Compound  Theory  Remark  Formation energy per atom [eV per atom]
amorphous Co-Ni-B (37 at.% Ni and 24 at.% B, balance Co)  ML-r²SCAN  a learned potential made the glass  -0.01
amorphous Co-Y-P (18 at.% Y and 4 at.% P, balance Co)  ML-r²SCAN  a learned potential made the glass  -0.04
amorphous In55Al34Si11 oxide  ML-r2SCAN+rVV10  a learned potential made the glass  -2.40
amorphous hafnium scandium tantalum oxide (Hf0.52Sc0.27Ta0.21O1.97)  ML-r2SCAN+rVV10  a learned potential made the glass  -3.60
amorphous Pb78Si22 oxide  ML-r2SCAN+rVV10  a learned potential made the glass  -1.76
amorphous Fe-Co-Zr-Nb (37 at.% Co, 14 at.% Zr and 10 at.% Nb, balance Fe)  ML-r²SCAN  a learned potential made the glass  0.03
amorphous SiB0.05N0.2 (density 2.488 g/cm³)  ML-r2SCAN+rVV10  a learned potential made the glass  -0.01
amorphous aluminum tantalum tungsten oxide (Al0.43Ta0.41W0.16O2.15)  ML-r2SCAN+rVV10  a learned potential made the glass  -2.91
amorphous Hf-Y-O (cation ratio Hf:Y = 78:22)  ML-r2SCAN+rVV10  a learned potential made the glass  -3.77
amorphous aluminum strontium zirconium oxide (Al0.5Sr0.42Zr0.08O1.33)  ML-r2SCAN+rVV10  a learned potential made the glass  -3.29
amorphous Ge30Al18In52  ML-r2SCAN+rVV10  a learned potential made the glass  0.06
amorphous As28Ge16Se56  ML-r2SCAN+rVV10  a learned potential made the glass  -0.10